Task: estimate the ML-hybrid DFT (HSE06) result for La_Hg in mercury magnesium oxide (HgMg2O3) (R-3m, #166) (remark: further charges may be stable).
Answer: (+/0) donor level above the valence band 2.57 eV

Q: What does ML-r2SCAN with HSE06 band edges give for Ge_Zn in Zn2Ge2SbP3 (C2, #5) (remark: further charges may be stable)?
A: The (+/0) donor level above the valence band is 0.94 eV.

Task: estimate the ML-hybrid DFT (HSE06) result for Bi_Te in Bi2TeO6 (P321, #150) (remark: further charges may be stable).
Answer: (+/0) donor level above the valence band 0.40 eV

Q: What does ML-PBE0 give for Nb on Zr's site in ZrO2 (P21/c) (remark: further charges may be stable)?
A: The (+/0) donor level above the valence band is 3.93 eV.